Compound  Symmetry  Functional  Plasma frequency [eV]
Hf6Sn3C4  P6_3/mcm  ML-r2SCAN  4.1
SrPt5Al7  Imm2  ML-r2SCAN  3.4
MnReSe4  P2/m  ML-r2SCAN+rVV10  1.8
Co9Ga8Sb2  P-1  ML-r2SCAN  2.5
Ti3Nb3In2S12  Pm  ML-r2SCAN  1.5
Be3Bi2P4  P2_1/m  ML-r2SCAN+rVV10  2.3
BaPt2Au3  P6/mmm  ML-r2SCAN  4.6
Nd3VCr3GaAs3O5  P-42m  ML-r2SCAN  1.9